A fitted model's guesses for known or invented materials

crystal  theory  remark  DC dielectric constant
indium silicon gallium tin oxide glass (In0.5Si0.21Ga0.19Sn0.1O1.655)  ML-DFT (r2SCAN)  a learned potential made the glass  12.2
B-H-Si-Nb glass (22 at.% H, 13 at.% Si and 12 at.% Nb, balance B, density 2.345 g/cm³)  ML-DFT (r2SCAN)  a learned potential made the glass  17.1
W-Ge-O glass (cation ratio W:Ge = 80:20)  ML-DFT (r2SCAN)  a learned potential made the glass  9.9
Se-In-Ga glass (36 at.% In and 23 at.% Ga, balance Se)  ML-DFT (r2SCAN)  a learned potential made the glass  21.0
Hf34.2B3.8O37.8N24.2 glass  ML-DFT (r2SCAN)  a learned potential made the glass  22.4
bismuth silicon barium oxide glass (Bi0.52Si0.33Ba0.15O1.59)  ML-DFT (r2SCAN)  a learned potential made the glass  16.2
As-Bi-Ca glass (34 at.% Bi and 16 at.% Ca, balance As)  ML-DFT (r2SCAN)  a learned potential made the glass  25.5
tantalum tellurium niobium oxide glass (Ta0.54Te0.39Nb0.07O2.305)  ML-DFT (r2SCAN)  a learned potential made the glass  21.0
amorphous Bi52Si27Ge21 oxide  ML-DFT (r2SCAN)  a learned potential made the glass  15.6
hafnium phosphorus aluminum oxide glass (Hf0.69P0.21Al0.1O2.055)  ML-DFT (r2SCAN)  a learned potential made the glass  13.1
amorphous Ta72N28 at 2.543 g/cm³  ML-DFT (r2SCAN)  a learned potential made the glass  17.7
Se-Sb-Ge glass (36 at.% Sb and 10 at.% Ge, balance Se)  ML-DFT (r2SCAN)  a learned potential made the glass  23.3